Machine-learning estimates for possibly hypothetical materials:

With ML-r2SCAN meta-GGA, we obtain for melt-quenched amorphous La17.7Si16.9Sr3.8O56N5.5 (remark: a learned potential made the glass) a predicted gap with tail states of 3.77 eV.

Calculations on melt-quenched amorphous germanium-silicon-tellurium-selenium (13 at.% Ge, 13 at.% Si, 51 at.% Te and 23 at.% Se) with ML-HSE06 hybrid DFT (remark: a learned potential made the glass) yield a predicted gap without tail states of 1.61 eV.

With ML-HSE06 hybrid DFT, we obtain for amorphous S92Ta8 oxide (remark: a learned potential made the glass) a predicted gap with tail states of 4.96 eV.

Calculations on melt-quenched amorphous Si-Al-La-O (cation ratio Si:Al:La = 53:35:12) with ML-HSE06 hybrid DFT (remark: a learned potential made the glass) yield a predicted gap with tail states of 5.63 eV.

With ML-HSE06 hybrid DFT, we obtain for melt-quenched amorphous gallium-arsenic-selenium (13 at.% Ga, 18 at.% As and 69 at.% Se) (remark: a learned potential made the glass) a predicted gap without tail states of 1.98 eV.

With ML-r2SCAN meta-GGA, we obtain for melt-quenched amorphous Si26Ta8.7O48.3N17 (remark: a learned potential made the glass) a predicted gap with tail states of 2.49 eV.

Calculations on melt-quenched amorphous germanium-silicon-tellurium-selenium (30 at.% Ge, 13 at.% Si, 23 at.% Te and 34 at.% Se) with ML-HSE06 hybrid DFT (remark: a learned potential made the glass) yield a predicted gap without tail states of 1.77 eV.

Calculations on amorphous Si62Al29Ti9 oxide with ML-r2SCAN meta-GGA (remark: a learned potential made the glass) yield a predicted gap with tail states of 3.22 eV.

Calculations on melt-quenched amorphous Si23.1Al12.3La1.9Ti1.2O44.2N17.2 with ML-r2SCAN meta-GGA (remark: a learned potential made the glass) yield a predicted gap with tail states of 2.69 eV.

Calculations on melt-quenched amorphous Si-Y-Ti-O (cation ratio Si:Y:Ti = 53:25:22) with ML-HSE06 hybrid DFT (remark: a learned potential made the glass) yield a predicted gap with tail states of 4.65 eV.

With ML-HSE06 hybrid DFT, we obtain for amorphous Sc55Si30Ta15 oxide (remark: a learned potential made the glass) a predicted gap with tail states of 5.26 eV.

Calculations on amorphous Ga62Sc38 oxide with ML-r2SCAN meta-GGA (remark: a learned potential made the glass) yield a predicted gap with tail states of 3.55 eV.

With ML-r2SCAN meta-GGA, we obtain for melt-quenched amorphous La-Si-Ta-O (cation ratio La:Si:Ta = 75:13:12) (remark: a learned potential made the glass) a predicted gap with tail states of 4.07 eV.

Calculations on amorphous Si40Y35Al25 oxide with ML-HSE06 hybrid DFT (remark: a learned potential made the glass) yield a predicted gap with tail states of 5.66 eV.

Calculations on melt-quenched amorphous gallium-germanium-antimony-selenium-sulfur (21 at.% Ga, 10 at.% Ge, 11 at.% Sb, 11 at.% Se and 47 at.% S) with ML-HSE06 hybrid DFT (remark: a learned potential made the glass) yield a predicted gap without tail states of 2.52 eV.

Calculations on amorphous Si86Ti14 oxide with ML-r2SCAN meta-GGA (remark: a learned potential made the glass) yield a predicted gap with tail states of 3.97 eV.